Machine-learning estimates, not calculations

3C-SiC, Au_C-W_C complex by ML-predicted HSE06 => complex binding energy, Au_C(-2) + W_C(+1) → Au_C–W_C(-1) 2.31 eV